Mg-terminated cubic perovskite-structured KMgF3(001)–Zn(0001) interface
functional: ML-r2SCAN+rVV10
remark: this method failed a lab check
work of separation: 0.36 J/m²

Mo(110) on BeAl2O4(101) (olivine structure)
functional: ML-r2SCAN+rVV10
remark: this method failed a lab check
work of separation: 1.83 J/m²